ML estimates for possibly hypothetical materials:

When Tm and Co on each other's sites in TmCoO3 (Pnma) (charge: 0) is calculated with ML-DFT (r2SCAN), the energy to exchange two nearby atoms is 3.33 eV.
We ran ML-DFT (r2SCAN) on the Bi_Ca + Ca_Bi antisite pair in Ca2Bi2O2S3 (C2/m) (charge: 0) and found that its energy to exchange two nearby atoms is 0.53 eV.
We ran ML-DFT (r2SCAN) on the Si_Zn + Zn_Si antisite pair in Ca2MnZn4Si3 (P-4m2) (charge: 0) and found that its energy to exchange two nearby atoms is 0.03 eV.
We ran ML-DFT (r2SCAN) on the Pd_Au + Au_Pd antisite pair in Al4Fe12Pd25Au3 (C2/m) (charge: 0) and found that its energy to exchange two nearby atoms is -0.05 eV.
We ran ML-r2SCAN+U on the Ni_Rb + Rb_Ni antisite pair in Rb3Ni2O6 (R-3c) (charge: 0) and found that its energy to exchange two nearby atoms is 3.03 eV.
We ran ML-DFT (r2SCAN) on the Sb_Mn + Mn_Sb antisite pair in LaMnSbO (P4/nmm) (charge: 0) and found that its energy to exchange two nearby atoms is 5.35 eV.
We ran ML-r2SCAN+rVV10 on the Cl_Br + Br_Cl antisite pair in ordered NaBr0.25Cl0.75 (Cmmm) (charge: 0) and found that its energy to exchange two nearby atoms is -0.02 eV.
We ran ML-DFT (r2SCAN) on the Te_Cu + Cu_Te antisite pair in Y3Cu4SbTe4 (Pmn2_1) (charge: 0) and found that its energy to exchange two nearby atoms is 3.36 eV.
When the Al_Ti + Ti_Al antisite pair in titanium aluminide (TiAl) (Pm-3m) (charge: 0) is calculated with ML-DFT (r2SCAN), the energy to exchange two nearby atoms is 1.02 eV.
We ran ML-r2SCAN+U on the Mo_Y + Y_Mo antisite pair in BaYMo2O5 (P4/mmm) (charge: 0) and found that its energy to exchange two nearby atoms is 3.17 eV.
We ran ML-DFT (r2SCAN) on Ga and C on each other's sites in C12H19Ga (P-1) (charge: 0) and found that its energy to exchange two nearby atoms is 3.08 eV.
We ran ML-DFT (r2SCAN) on Pt and Zn on each other's sites in Sc2Pt3Zn2 (Pbam) (charge: 0) and found that its energy to exchange two nearby atoms is 0.93 eV.
When the N_C + C_N antisite pair in C14H15N3O4 (P-1) (charge: 0) is calculated with ML-DFT (r2SCAN), the energy to exchange two nearby atoms is 0.50 eV.
We ran ML-DFT (r2SCAN) on Te and Sn on each other's sites in Te3SnP7 (I-43m) (charge: 0) and found that its energy to exchange two nearby atoms is 0.77 eV.
We ran ML-r2SCAN+rVV10 on Cu and Te on each other's sites in CsCu2VTe4 (Ama2) (charge: 0) and found that its energy to exchange two nearby atoms is 2.93 eV.
When the Na_Sb + Sb_Na antisite pair in sodium thioantimonite (Na3SbS3) (P2_13) (charge: 0) is calculated with ML-r2SCAN+rVV10, the energy to exchange two nearby atoms is 1.20 eV.
When the Bi_Ni + Ni_Bi antisite pair in BiNi2BAs2O10 (P2_1/m) (charge: 0) is calculated with ML-r2SCAN+U, the energy to exchange two nearby atoms is 2.20 eV.
We ran ML-DFT (r2SCAN) on the Ag_Hg + Hg_Ag antisite pair in Ag2HgGeS4 (Pmn2_1) (charge: 0) and found that its energy to exchange two nearby atoms is 0.17 eV.
We ran ML-r2SCAN+rVV10 on Ta and S on each other's sites in Sc2TiTa2S (P-3) (charge: 0) and found that its energy to exchange two nearby atoms is 2.23 eV.
We ran ML-DFT (r2SCAN) on the Rh_Fe + Fe_Rh antisite pair in CoFeRh4S8 (F-43m) (charge: 0) and found that its energy to exchange two nearby atoms is 0.41 eV.
We ran ML-DFT (r2SCAN) on Ni and V on each other's sites in VNiB3 (Cmcm) (charge: 0) and found that its energy to exchange two nearby atoms is 2.41 eV.
When Rh and As on each other's sites in Sr2TiZn2As2Rh7 (P3) (charge: 0) is calculated with ML-DFT (r2SCAN), the energy to exchange two nearby atoms is 1.80 eV.
When the Al_Co + Co_Al antisite pair in Co2CuAlPO3 (P4/nmm) (charge: 0) is calculated with ML-DFT (r2SCAN), the energy to exchange two nearby atoms is 2.31 eV.
We ran ML-r2SCAN+rVV10 on the Ge_S + S_Ge antisite pair in Li4CdGe2S7 (P-1) (charge: 0) and found that its energy to exchange two nearby atoms is 3.70 eV.
We ran ML-DFT (r2SCAN) on the Mn_Zr + Zr_Mn antisite pair in ZrSc6Mn3Ge2S18 (P-1) (charge: 0) and found that its energy to exchange two nearby atoms is 0.40 eV.
We ran ML-DFT (r2SCAN) on the Mg_Sn + Sn_Mg antisite pair in Mg2Sn2As3P (C2) (charge: 0) and found that its energy to exchange two nearby atoms is 1.12 eV.
When P and Ta on each other's sites in TaPt9P2 (P4/mmm) (charge: 0) is calculated with ML-DFT (r2SCAN), the energy to exchange two nearby atoms is 0.80 eV.
We ran ML-DFT (r2SCAN) on the Pt_Ti + Ti_Pt antisite pair in A15 Ti3Pt (charge: 0) and found that its energy to exchange two nearby atoms is 1.42 eV.
We ran ML-DFT (r2SCAN) on the N_P + P_N antisite pair in wurtzite-derived Zn2PN3 (charge: 0) and found that its energy to exchange two nearby atoms is 8.70 eV.
When the F_O + O_F antisite pair in Cu2(SbO4)F (C2/c) (charge: 0) is calculated with ML-DFT (r2SCAN), the energy to exchange two nearby atoms is 1.17 eV.
We ran ML-DFT (r2SCAN) on Hf and La on each other's sites in La6HfO12 (R-3) (charge: 0) and found that its energy to exchange two nearby atoms is 0.46 eV.
When Ge and Sn on each other's sites in Sn7GeO16 (Immm) (charge: 0) is calculated with ML-DFT (r2SCAN), the energy to exchange two nearby atoms is -0.14 eV.